Values estimated by a neural network for possibly hypothetical materials

Calculations on WSSe monolayer (Se side down) on a NiAl(110) electrode with ML-r2SCAN+rVV10 with HSE06 band edges (remark: this method failed a lab check) yield an E_c − E_F at the interface of 1.1 eV.

Calculations on PtSe2 monolayer on a Sn(101) electrode with ML-r2SCAN+rVV10 with HSE06 band edges (remark: this method failed a lab check) yield an E_c − E_F at the interface of 0.7 eV.

Calculations on GaSe monolayer on a TiTe2 electrode with ML-r2SCAN+rVV10 with HSE06 band edges (remark: this method failed a lab check) yield an E_c − E_F at the interface of 1.6 eV.

With ML-r2SCAN+rVV10 with HSE06 band edges, we obtain for GeS monolayer on a TaN(110) electrode (remark: this method failed a lab check) an E_c − E_F at the interface of 1.2 eV.

With ML-r2SCAN+rVV10 with HSE06 band edges, we obtain for GaTe monolayer on a VN(100) electrode (remark: this method failed a lab check) an E_c − E_F at the interface of 0.4 eV.

Calculations on GeSe monolayer on a NiSi2(111) electrode with ML-r2SCAN+rVV10 with HSE06 band edges (remark: this method failed a lab check) yield an E_c − E_F at the interface of 1.0 eV.

With ML-r2SCAN+rVV10 with HSE06 band edges, we obtain for Bi2Te3 monolayer on a Pb(111) electrode (remark: this method failed a lab check) an E_c − E_F at the interface of -0.8 eV.

Calculations on ZrS2 monolayer on a Pd(100) electrode with ML-r2SCAN+rVV10 with HSE06 band edges (remark: this method failed a lab check) yield an E_c − E_F at the interface of 0.6 eV.

With ML-r2SCAN+rVV10 with HSE06 band edges, we obtain for SnSe2 monolayer on a HfSiS electrode (remark: this method failed a lab check) an E_c − E_F at the interface of 0.2 eV.

Calculations on WSSe monolayer (Se side down) on a graphite electrode with ML-r2SCAN+rVV10 with HSE06 band edges (remark: this method failed a lab check) yield an E_c − E_F at the interface of 1.2 eV.

Calculations on phosphorene monolayer on a VTe2 electrode with ML-r2SCAN+rVV10 with HSE06 band edges (remark: this method failed a lab check) yield an E_c − E_F at the interface of 1.0 eV.

With ML-r2SCAN+rVV10 with HSE06 band edges, we obtain for h-BN monolayer on a Ti3C2Cl2 electrode (remark: this method failed a lab check) an E_c − E_F at the interface of 3.6 eV.

With ML-r2SCAN+rVV10 with HSE06 band edges, we obtain for SnSe2 monolayer on a Ru(10-11) electrode (remark: this method failed a lab check) an E_c − E_F at the interface of 0.4 eV.

With ML-r2SCAN+rVV10 with HSE06 band edges, we obtain for monolayer ZrS2 on TiC(100) (remark: this method failed a lab check) an E_c − E_F at the interface of 0.3 eV.

With ML-r2SCAN+rVV10 with HSE06 band edges, we obtain for MoSe2 monolayer on a TaSe2 electrode (remark: this method failed a lab check) an E_c − E_F at the interface of 1.6 eV.

With ML-r2SCAN+rVV10 with HSE06 band edges, we obtain for monolayer InSe on Sb(01-12) (remark: this method failed a lab check) an E_c − E_F at the interface of 0.3 eV.

Calculations on monolayer SnS2 on TiSe2 with ML-r2SCAN+rVV10 with HSE06 band edges (remark: this method failed a lab check) yield an E_c − E_F at the interface of 0.5 eV.

Calculations on PdSe2 monolayer on a NbC(100) electrode with ML-r2SCAN+rVV10 with HSE06 band edges (remark: this method failed a lab check) yield an E_c − E_F at the interface of 0.7 eV.

With ML-r2SCAN+rVV10 with HSE06 band edges, we obtain for monolayer GaS on Cr(110) (remark: this method failed a lab check) an E_c − E_F at the interface of 0.9 eV.

With ML-r2SCAN+rVV10 with HSE06 band edges, we obtain for monolayer ZrNCl on Rh(111) (remark: this method failed a lab check) an E_c − E_F at the interface of 0.3 eV.

With ML-r2SCAN+rVV10 with HSE06 band edges, we obtain for PtTe2 monolayer on a Mg(10-10) electrode (remark: this method failed a lab check) an E_c − E_F at the interface of 0.8 eV.

With ML-r2SCAN+rVV10 with HSE06 band edges, we obtain for GaTe monolayer on a Ti(11-20) electrode (remark: this method failed a lab check) an E_c − E_F at the interface of 1.2 eV.

With ML-r2SCAN+rVV10 with HSE06 band edges, we obtain for ZrS2 monolayer on a TiSe2 electrode (remark: this method failed a lab check) an E_c − E_F at the interface of 0.5 eV.

Calculations on PdS2 monolayer on a ZrC(100) electrode with ML-r2SCAN+rVV10 with HSE06 band edges (remark: this method failed a lab check) yield an E_c − E_F at the interface of 0.5 eV.

With ML-r2SCAN+rVV10 with HSE06 band edges, we obtain for GaSe monolayer on a ZrN(100) electrode (remark: this method failed a lab check) an E_c − E_F at the interface of 0.5 eV.

Calculations on WSSe monolayer (S side down) on an IrTe2 electrode with ML-r2SCAN+rVV10 with HSE06 band edges (remark: this method failed a lab check) yield an E_c − E_F at the interface of 0.8 eV.

With ML-r2SCAN+rVV10 with HSE06 band edges, we obtain for h-BN monolayer on an Ag(111) electrode (remark: this method failed a lab check) an E_c − E_F at the interface of 2.7 eV.

Calculations on ZrS3 monolayer on an Al(110) electrode with ML-r2SCAN+rVV10 with HSE06 band edges (remark: this method failed a lab check) yield an E_c − E_F at the interface of 0.1 eV.

Calculations on MoS2 monolayer on a TaN(110) electrode with ML-r2SCAN+rVV10 with HSE06 band edges (remark: this method failed a lab check) yield an E_c − E_F at the interface of 0.5 eV.

With ML-r2SCAN+rVV10 with HSE06 band edges, we obtain for monolayer GaS on AuIn2(111) (remark: this method failed a lab check) an E_c − E_F at the interface of 0.6 eV.

With ML-r2SCAN+rVV10 with HSE06 band edges, we obtain for MoSSe monolayer (S side down) on a NbS2 electrode (remark: this method failed a lab check) an E_c − E_F at the interface of 1.5 eV.

Calculations on GaTe monolayer on a Ta(110) electrode with ML-r2SCAN+rVV10 with HSE06 band edges (remark: this method failed a lab check) yield an E_c − E_F at the interface of 0.7 eV.